| Compound | Space group | Functional | Result |
|---|---|---|---|
| AlFe2Sc8 | I4mm | ML-r2SCAN | plasma frequency 1.45 eV |
| Ni3SbSn2 | Cmcm | ML-r2SCAN | plasma frequency 5.50 eV |
| Hf8S4Se3Sn | R-3m | ML-r2SCAN | plasma frequency 3.34 eV |
| CoCu2IrRh2Si2 | Cmc21 | ML-r2SCAN | plasma frequency 3.43 eV |
| Co2DySi2 | I4/mmm | ML-r2SCAN | plasma frequency 4.03 eV |
| CuGa2In3Ti10 | R-3m | ML-r2SCAN | plasma frequency 1.72 eV |
| Ag5BaSr8 | C2/m | ML-r2SCAN | plasma frequency 2.11 eV |
| Ir2CoB6 | Pbam | ML-r2SCAN | plasma frequency 3.06 eV |
| N3O2Zr4 | R-3m | ML-r2SCAN | plasma frequency 4.42 eV |
| AgInTa | P4/nmm | ML-r2SCAN | plasma frequency 4.98 eV |
| SrAg2Ga2 | I4/mmm | ML-r2SCAN | plasma frequency 5.89 eV |
| Al4Hg | Cmcm | ML-r2SCAN | plasma frequency 8.96 eV |
| Ca2PtZn5 | Pmmm | ML-r2SCAN | plasma frequency 5.06 eV |
| Cu2NaTe2 | P-3m1 | ML-r2SCAN | plasma energy in r2SCAN 3.20 eV |
| GaHfIn | P63/mmc | ML-r2SCAN | plasma frequency 3.87 eV |
| lutetium nickel borocarbide | I4/mmm | ML-r2SCAN | plasma frequency 4.84 eV |